Surrogate-model predictions.

We ran ML-r2SCAN+rVV10 on Sn31H26F2O4S2 (space group P1) and found that its m*_DOS (electrons) is 1.78 m₀.

When PbW2O11S2 (space group P-3m1) is calculated with ML-r2SCAN+rVV10, the m*_DOS (electrons) is 3.8 m₀.

We ran ML-DFT (r2SCAN) on PaCa2Rb3O6 (space group C2/m) and found that its m*_DOS (electrons) is 12.1 m₀.

When SrPoO3 (space group P21/m) is calculated with ML-DFT (r2SCAN), the m*_DOS (electrons) is 1.37 m₀.

When MgSrSb2TeAsCl2 (space group P1) is calculated with ML-r2SCAN+rVV10, the m*_DOS (electrons) is 0.80 m₀.

When BeMgPF (space group P4/nmm) is calculated with ML-DFT (r2SCAN), the m*_DOS (electrons) is 0.76 m₀.

When ordered Hg0.4Cd0.6Se0.2Te0.8 (space group I-4m2) is calculated with ML-r2SCAN+rVV10, the m*_DOS (electrons) is 0.048 m₀.

When In2TlTe2S2 (space group P1) is calculated with ML-r2SCAN+rVV10, the m*_DOS (electrons) is 1.14 m₀.

When Tm2SrO4 (space group Pnma) is calculated with ML-DFT (r2SCAN), the m*_DOS (electrons) is 0.79 m₀.

When W7HfY7SiO32 (space group P1) is calculated with ML-r2SCAN+U, the m*_DOS (electrons) is 5.2 m₀.

We ran ML-r2SCAN+rVV10 on La2SiCl2 (space group P-3m1) and found that its m*_DOS (electrons) is 1.09 m₀.

When Fe3HoSe10O26 (space group P-1) is calculated with ML-r2SCAN+rVV10, the m*_DOS (electrons) is 18.6 m₀.

We ran ML-DFT (r2SCAN) on K2Li13Be3AsF24 (space group C2) and found that its m*_DOS (electrons) is 11.2 m₀.

We ran ML-DFT (r2SCAN) on RaAg2SiSe4 (space group I222) and found that its m*_DOS (electrons) is 0.250 m₀.

We ran ML-DFT (r2SCAN) on NaZnHfO4H (space group Pc) and found that its m*_DOS (electrons) is 0.45 m₀.

We ran ML-DFT (r2SCAN) on Fr2Mg3H8 (space group C2/m) and found that its m*_DOS (electrons) is 0.62 m₀.

When Au3BeLi3FrCl15 (space group P-4m2) is calculated with ML-r2SCAN+rVV10, the m*_DOS (electrons) is 4.1 m₀.

When La3MgAlTe7 (space group P63) is calculated with ML-r2SCAN+rVV10, the m*_DOS (electrons) is 1.77 m₀.

When TlNaF3 (space group P-1) is calculated with ML-DFT (r2SCAN), the m*_DOS (electrons) is 1.76 m₀.

We ran ML-DFT (r2SCAN) on Na3PO4·3H2O (space group R3) and found that its m*_DOS (electrons) is 0.50 m₀.

When RhH3Ge2O2I2 (space group P-1) is calculated with ML-r2SCAN+rVV10, the m*_DOS (electrons) is 1.84 m₀.

We ran ML-DFT (r2SCAN) on Mn6Li5O12 (space group P1) and found that its m*_DOS (electrons) is 7.1 m₀.

We ran ML-r2SCAN+U+rVV10 on CsNa6Ca3Mn7Cl33 (space group P-1) and found that its m*_DOS (electrons) is 6.1 m₀.

When C11H19ClP2Mn (space group P2) is calculated with ML-r2SCAN+rVV10, the m*_DOS (electrons) is 8.0 m₀.

We ran ML-r2SCAN+rVV10 on Na2CdBr2Cl2 (space group Ama2) and found that its m*_DOS (electrons) is 0.43 m₀.

We ran ML-r2SCAN+U on ordered CsMg0.25Zn0.75F3 (space group I4/mmm) and found that its m*_DOS (electrons) is 0.46 m₀.

When ZnGeSb2 (space group I-42d) is calculated with ML-r2SCAN+rVV10, the m*_DOS (electrons) is 0.080 m₀.

We ran ML-DFT (r2SCAN) on Ga2MnCd4Te6F4 (space group Cmce) and found that its m*_DOS (electrons) is 0.32 m₀.

We ran ML-DFT (r2SCAN) on TaLi4N3 (space group Ibca) and found that its m*_DOS (electrons) is 1.50 m₀.

We ran ML-r2SCAN+U on Na2Mn3H4P4O12 (space group R-3m) and found that its m*_DOS (electrons) is 4.6 m₀.

We ran ML-r2SCAN+rVV10 on ZnCa2SbP (space group P2_1/m) and found that its m*_DOS (electrons) is 1.94 m₀.

When ZrSiTe4 (space group Cmc2_1) is calculated with ML-r2SCAN+rVV10, the m*_DOS (electrons) is 0.83 m₀.